Neural-network predictions for possibly hypothetical materials (not simulated directly):

GaSb/Zn0.1875Cd0.8125Se0.75Te0.25 on GaSb(110) was studied in ML-HSE06 + SOC (remark: this method failed a lab check), where its electron barrier from the first layer into the second equals -0.50 eV.
Al0.375Ga0.625As/Cd0.75Mg0.25S on InP(110) was studied in ML-HSE06 + SOC (remark: this method failed a lab check), where its electron barrier from the first layer into the second equals -0.22 eV.
the InAs$_{0.8125}$Sb$_{0.1875}$/AlAs$_{0.5625}$Sb$_{0.4375}$ heterojunction, coherently strained to (001)-oriented InP was studied in ML-HSE06 + SOC (remark: this method failed a lab check), where its electron barrier from the first layer into the second equals 0.99 eV.
Within ML-HSE06 + SOC, the Al$_{0.375}$Ga$_{0.625}$N/In$_{0.0625}$Al$_{0.1875}$Ga$_{0.75}$N heterojunction, coherently strained to (10$\bar{1}$0)-oriented GaN (remark: this method failed a lab check) is found to have an electron barrier from the first layer into the second of -0.34 eV.
the Zn$_{0.6875}$Cd$_{0.3125}$Se/GaAs$_{0.8125}$P$_{0.1875}$ heterojunction, coherently strained to (001)-oriented GaAs was studied in ML-HSE06 + SOC (remark: this method failed a lab check), where its electron barrier from the first layer into the second equals 0.27 eV.
the GaSb/Al$_{0.0625}$Ga$_{0.9375}$Sb heterojunction, coherently strained to (001)-oriented InP was studied in ML-HSE06 + SOC (remark: this method failed a lab check), where its electron barrier from the first layer into the second equals -0.01 eV.
Within ML-HSE06 + SOC, the Al$_{0.8125}$Ga$_{0.1875}$As/Si$_{0.3125}$Ge$_{0.6875}$ heterojunction, coherently strained to (110)-oriented GaAs (remark: this method failed a lab check) is found to have an electron barrier from the first layer into the second of -0.17 eV.
Within ML-HSE06 + SOC, GaAs0.0625P0.9375/Al0.5Ga0.5As0.125P0.875 on GaP(110) (remark: this method failed a lab check) is found to have an electron barrier from the first layer into the second of -0.32 eV.